Calculated results with some random noise added

Task: estimate the approximate HSE06 result for S migration by the interstitial mechanism in GaSb (space group F-43m) (zinc-blende, charge 0) (remark: The final single points moved r2SCAN's barrier by -0.23 eV, so it depends on the k-points, or on which electronic state a run finds).
Answer: migration barrier in all three dimensions 0.99 eV